Surrogate-model predictions

formula & symmetry & case & functional & migration barrier [eV] \\
\hline
Al2O3 & R-3c & As migration by the vacancy mechanism, corundum, on O's site, paired with a vacancy of O, charge +1 & ML-predicted DFT (r2SCAN) & 3.33 \\
In2O3 (indium sesquioxide) & Ia-3, No. 206 & W interstitial migration, bixbyite, charge state +2 & ML-predicted DFT (r2SCAN) & 1.7 \\
SiC & F-43m & Zn migration by the interstitial mechanism, 3C, charge 0 & ML-DFT (r2SCAN) & 2.08 \\